ML-r2SCAN+rVV10 predicts that monoclinic PtIrBr$_7$ (platinum iridium bromide) (C2/c) has a heat of formation of -0.35 eV/atom.
ML-r2SCAN predicts that trigonal La-Ti-Ir-Ga compound La$_2$TiIr$_4$Ga$_3$ (P$\bar{3}$m1) has a heat of formation of -0.84 eV/atom.